| Crystal | Theory | Remark | Conduction-band offset ΔE_c (insulator relative to the semiconductor) [eV] |
|---|---|---|---|
| GaN–amorphous In0.7Nb0.3O1.8 interface | ML-r2SCAN with hybrid band edges | a learned potential made the glass; this method failed a lab check | -0.49 |
| InGaAs2–amorphous Al0.5Sm0.5O0.91N0.39 interface | ML-r2SCAN with hybrid band edges | a learned potential made the glass; this method failed a lab check; 4f levels left out | 2.33 |
| GaSb–amorphous Nb0.8Hf0.2O2.4 interface | ML-r2SCAN with hybrid band edges | a learned potential made the glass; this method failed a lab check | 0.86 |
| 4H-SiC–amorphous Mg0.6Zr0.4O1.4 interface | ML-r2SCAN with hybrid band edges | a learned potential made the glass; this method failed a lab check | 0.46 |
| Si3Ge–amorphous Ta2O5 interface | ML-r2SCAN with hybrid band edges | a learned potential made the glass; this method failed a lab check | 0.79 |
| amorphous Al0.8Si0.2O1.37N0.15 on Ge | ML-r2SCAN with hybrid band edges | a learned potential made the glass; this method failed a lab check | 2.97 |
| amorphous Si0.8Zn0.2O1.8 on Si | ML-r2SCAN with hybrid band edges | a learned potential made the glass; this method failed a lab check | 2.09 |
| InAs–amorphous Ti0.6Ta0.4O2.2 interface | ML-r2SCAN with hybrid band edges | a learned potential made the glass; this method failed a lab check | 2.21 |